Estimates, from a fitted model

# ML-estimated elastic stiffness constant C11 [GPa]; ML-estimated volume per atom [Å³]; ML-estimated formation enthalpy [eV/atom]; ML-estimated modulus of compression [gigapascals]; ML-estimated highest phonon frequency [cm-1]
CaTi5Te6O29 200 12.52 -2.02 101 920
Br6Cl3CsNiSr3 37 30.6 -2.12 21.2 270
Fm-3m CdRu3 300 15.11 0.23 208 240
P63/mmc Mn2.2Nb0.8 220 13.44 -0.13 150 310
Ti3Bi7 110 25.2 -0.26 65 220
CoCuPt 280 12.80 -0.09 194 260
Rh0.95Ir0.05 420 13.79 0.02 273 240
BrLiO3 67 13.27 -0.74 30.4 820
CMo 618 10.25 -0.19 351 590
InIrO6Sr3 190 13.98 -2.38 134 610
Im-3m Ta0.11W0.89 507 16.00 -0.08 297 240
Cu3HgI7 30 33.3 -0.33 20.2 170
Fe0.49Ni0.51 260 11.43 -0.06 175 270
AgBaBrF2 75 21.3 -2.61 44.5 320
CeSn20Ga2 73 26.7 -0.14 52 170
MnMgAu0.05Ag1.95 90 17.30 -0.11 77 230